a Sr2Pd3(100) slab (Immm) was studied in ML-DFT (r2SCAN), where its r2SCAN-calculated adsorption energy E_ads for H2O equals -0.84 eV.
Within ML-DFT (r2SCAN), a neutral Y vacancy in Sr2YGa6Ag9 (Cmcm) (Y-rich) is found to have a formation energy E_f of 2.85 eV.
Interstitial H in CaZrO3 (Pnma) was studied in an ML model of the study of a defect (r2SCAN, against HSE06's band edges, with one trapped carrier's self-interaction removed) (remark: further charges may be stable), where its E_f(defect) at E_F = (E_V + E_C)/2 for the most favorable chemical potentials equals 0.74 eV.
an Er4SiTe3(151) slab (Cmmm) was studied in an ML model of the study of adsorption in HSE06+D4 (starting from r2SCAN+rVV10's structures), where its CO adsorption energy (HSE06+D4) equals -1.31 eV.
Bi vacancy in Bi2Mg9Te6 (C2) was studied in ML-hybrid DFT (HSE06) (remark: further charges may be stable), where its transition level ε(0/-) measured from the VBM equals 1.72 eV.
glassy Nb0.05As0.66S0.29 was studied in ML-r2SCAN with HSE06's shift (remark: a learned potential made the glass; this method failed a lab check), where its predicted Tauc gap equals 1.12 eV.
a stack of two SbTe2 monolayers was studied in ML-r2SCAN+rVV10 (remark: this method failed a lab check), where its ideal work of separation equals 0.362 J m-2.
Within ML-r2SCAN+rVV10 with HSE06 band edges, Ia-3 La2O3(110) on P3221 SiO2(10-11), fit 3 is found to have a valence-band edge of La2O3 above that of SiO2 of 2.28 eV.
the WC/CdS(0001) interface was studied in ML-DFT (r2SCAN), where its interfacial energy σ equals 1.66 J m-2.
Th4CdGa3 (Imm2) was studied in ML-DFT (r2SCAN), where its modulus of rigidity equals 35.4 GPa.
Within ML-DFT (r2SCAN), the Cr3Si/4H-SiC(000-1) interface is found to have an interfacial energy σ of 2.74 J m-2.
ZrO(SO4) (C2/c) was studied in ML-DFT (r2SCAN), where its modulus of rigidity equals 37.0 GPa.
a ScRe3N(001) slab (Pmn21) was studied in ML-DFT (r2SCAN), where its surface energy per unit area equals 2.27 J m-2.
Within ML-DFT (r2SCAN), Hf2Pa2GaSnN5 (I4/mmm) is found to have a predicted band gap of 0.00 eV.
Within ML-r2SCAN with HSE06 band edges, the Nb3Au/ZnO(000-1) interface (remark: this method failed a lab check) is found to have an electron injection barrier of 0.19 eV.
Within ML-r2SCAN+rVV10 with HSE06 band edges, the Pm-3m TiTc(100)/Fddd RuAl2(101) interface (remark: this method failed a lab check) is found to have an electron injection barrier of 0.78 eV.
Within ML-r2SCAN+rVV10, glassy B0.73K0.18W0.09O1.455 (remark: a learned potential made the glass) is found to have a formation energy of -2.49 eV/atom.
a NiGa35N36(11-20) slab (P3m1) was studied in ML-DFT (r2SCAN), where its surface energy per unit area equals 1.95 J m-2.
V_{Sn} in Ca4Sn5S17 (C2) (at the allowed chemical potentials that minimize its formation energy) was studied in ML-r2SCAN+rVV10 with HSE06 band edges (remark: further charges may be stable), where its midgap formation energy equals 1.49 eV.
ordered YI2.5Cl0.5 (F222) was studied in ML-DFT (r2SCAN), where its modulus of rigidity equals 4.67 GPa.
Y2Al3Te4S2 (C2/m) was studied in ML-r2SCAN+D4, where its bulk modulus equals 26.4 GPa.
Within ML-r2SCAN+rVV10, La3Te2IrS2 (I-4) is found to have a formation energy from the elements of -1.85 eV/atom.
ThOF2 (Pmmn) was studied in ML-DFT (r2SCAN), where its hole eff. mass equals 1.69 m₀.
Within ML-hybrid DFT (HSE06), As2O5 (P21) is found to have a predicted band gap of 3.73 eV.